compound  space group  functional  remark  result
YAu  Cmcm  ML-r²SCAN  -  bulk modulus 91 GPa
BiAlxLu1−xO3 (x = 0.75)/K0.5Ag0.5Ta0.75Sb0.25O3 interface, coherently strained to (001)-oriented SrTiO3  -  an ML model of a dielectric-dependent hybrid + SOC  this method failed a lab check  electron barrier from the first layer into the second 0.3 eV